Surrogate-model predictions

Task: estimate the surrogate HSE06 hybrid DFT result for an I-for-C substitution next to an I-for-C substitution in β-CSi (remark: shallow levels aren't counted).
Answer: transition level (+6/+4) above E_v 0.7 eV

Task: estimate the estimated HSE06 hybrid DFT result for a Si-for-Hf substitution next to vanadium in an interstitial position in monoclinic HfO2.
Answer: binding energy E_b (Fermi level at the host's own trapped hole's level, isolated defects minus complex) 0.89 eV

Q: What does ML-predicted HSE06 hybrid DFT give for a Sn-for-Al substitution next to the N vacancy in w-AlN?
A: The binding energy E_b ((Sn_Al–V_N)[-2] formed from Sn_Al[-1] + V_N[-1], isolated defects minus complex) is 2.97 eV.

Q: What does surrogate HSE06 hybrid DFT give for a Cu-for-Al substitution next to F in an interstitial position in sapphire (Al2O3)?
A: The binding energy E_b (Fermi level in the middle of the gap, isolated defects minus complex) is 0.05 eV.

Q: What does ML-HSE06 hybrid DFT give for the Ga vacancy next to a native O interstitial in monoclinic Ga2O3?
A: The binding energy E_b ((V_Ga–O_i)[0] formed from V_Ga[-1] + O_i[+1], isolated defects minus complex) is 2.28 eV.